Machine-learning estimates, not calculations

{"compound": "β-Si3N4", "space_group": "P63/m", "system": "interstitial Be next to interstitial O", "method": "estimated HSE06", "binding energy associated with Be_i(0) + O_i(-2) → Be_i–O_i(-2) [eV]": 0.86}
{"compound": "GaP", "system": "W(i)(+1), zinc-blende", "method": "estimated r2SCAN", "activation energy for migration [eV]": 1.13}
{"compound": "AlN", "space_group": "P63mc", "system": "vacancy-mediated potassium diffusion, wurtzite, on Al's site, paired with a vacancy of Al, charge -5", "method": "estimated HSE06", "hopping barrier for long-range diffusion [eV]": 2.78}
{"compound": "HfZrO4", "space_group": "Pc", "system": "Ga substituting for Zr paired with S at an O site, an ordered alloy", "method": "estimated HSE06", "equilibrium binding energy at mid-gap [eV]": 1.09}
{"compound": "diamond", "system": "Cu interstitial beside a B_C substitution", "method": "ML-HSE06", "remark": "shallow levels aren't counted", "E_C − ε(0/-1) [eV]": 0.54}
{"compound": "3C-SiC", "system": "substitutional Li on the Si sublattice next to Lu on the C site", "method": "ML-estimated HSE06", "equilibrium binding energy at the conduction band's bottom [eV]": 2.11}
{"compound": "wurtzite BeO", "space_group": "P63mc", "system": "fluorine in place of one oxygen atom next to sulfur substituting for oxygen", "method": "ML-predicted HSE06", "remark": "shallow levels aren't counted", "+2/+1 level relative to the VBM [eV]": 0.79}
{"compound": "zinc-blende AlAs", "system": "vacancy of As next to interstitial Al", "method": "ML-estimated HSE06", "binding energy (positive if they attract) (Fermi level at the valence band's top) [eV]": -0.35}
{"compound": "α-quartz SiO2", "system": "complex of a single F atom replacing O and substitutional O on the Si site at nearest-neighbour separation", "method": "ML-predicted HSE06", "energy gain upon F_O(+1) + O_Si(0) → F_O–O_Si(+1) [eV]": 2.37}
{"compound": "diamond cubic Si", "system": "first-neighbour pair formed by Al on the Si sublattice and substitutional Pd on the Si site", "method": "ML-estimated HSE06", "binding energy evaluated at mid-gap [eV]": 0.7}
{"compound": "zinc-blende SiGe", "space_group": "F-43m", "system": "1NN complex of a vacant Si site with the Sn_Ge substitutional defect, an ordered alloy", "method": "ML-HSE06", "complex binding energy, Sn_Ge(0) + v_Si(-2) → Sn_Ge–v_Si(-2) [eV]": 0.75}
{"compound": "CaF2", "space_group": "Fm-3m", "system": "substitutional Al on the Ca site directly beside substitutional Zn on the Ca site", "method": "ML-predicted HSE06", "remark": "shallow levels aren't counted", "distance of the +2/+1 level below the conduction band [eV]": 8.48}
{"compound": "bixbyite In2O3", "space_group": "Ia-3", "system": "Nb-for-In substitution complexed with an interstitial vanadium atom", "method": "ML-predicted HSE06", "remark": "shallow levels aren't counted", "(+2/+1) charge transition level above the VBM [eV]": 2.41}
{"compound": "zinc-blende CdTe", "space_group": "F-43m", "system": "P on the Te sublattice immediately neighbouring Nb at a site normally held by Cd", "method": "estimated HSE06", "binding energy of the complex formed via Nb_Cd(+1) + P_Te(-1) → Nb_Cd–P_Te(0) [eV]": 0.52}
{"compound": "orthorhombic YF3", "system": "interstitial W atom in the +6 charge state", "method": "estimated r2SCAN", "rate-limiting migration barrier [eV]": 2.78}
{"compound": "cubic Y2O3", "space_group": "Ia-3", "system": "1NN complex of As at a site normally held by Y with the Si-on-Y substitution", "method": "surrogate HSE06", "complex binding energy for total charge +3 [eV]": 0.76}